Rough figures, taken from calculations and perturbed at random

Formula, Space group, Case, Method, Remark, Result
α-quartz SiO2, -, complex of C on the O site and a N atom occupying an O site, approximate HSE06, -, binding energy of the pair in charge state +1 4.74 eV
diamond cubic Si, -, nitrogen in place of one silicon atom next to a nickel interstitial, approximate HSE06, the host may rearrange around N_Si–Ni_i(0), pair binding energy (N_Si(0) + Ni_i(0) → N_Si–Ni_i(0)) 0.2 eV
bixbyite In2O3, Ia-3, one H atom in an interstitial position with an interstitial H atom as its nearest neighbour, approximate HSE06, -, neutral binding energy -0.48 eV
HfO2, Pca21, one N atom in place of a host O atom directly beside Si at a site normally held by Hf, approximate HSE06, some electrons of N_O–Si_Hf(-3) may be the host's own, binding energy of the complex formed via N_O(-1) + Si_Hf(-2) → N_O–Si_Hf(-3) -0.63 eV
wurtzite GaN, -, As on the N site paired with Li in place of one Ga atom, approximate HSE06, As_N–Li_Ga can rearrange into a lower defect, charge-conserving binding energy for As_N(+1) + Li_Ga(0) → As_N–Li_Ga(+1) 3.42 eV
4H-SiC, -, 1NN complex of N substituting for C with the Mg_Si substitutional defect, approximate HSE06, -, binding energy when E_F lies at the valence band's top 0.76 eV
"crystalline InGaZnO4, with Ga and Zn ordered in rows", -, nearest-neighbor pair of a missing Ga atom and Sn at an In site, approximate HSE06, the host may rearrange around v_Ga(0); v_Ga can rearrange into a lower defect, binding energy with pair and constituents neutral 1.24 eV
HfZrO4, Pc, "Y-on-Zr substitution next to the Y-on-Zr substitution, an ordered alloy", approximate HSE06, -, neutral-state association energy 0.74 eV
cubic BN, -, nearest-neighbour pair of the B vacancy and Mg substituting for B, approximate HSE06, Mg_B–v_B(-4) may not be converged; Mg_B–v_B can rearrange into a lower defect; v_B(-3) may not be converged, binding energy (positive if they attract) (Mg_B(-1) + v_B(-3) → Mg_B–v_B(-4)) -1.72 eV
wurtzite AlN, -, Ca_Al-Li_Al pair, approximate HSE06, -, pair binding energy (Ca_Al(0) + Li_Al(0) → Ca_Al–Li_Al(0)) 1.25 eV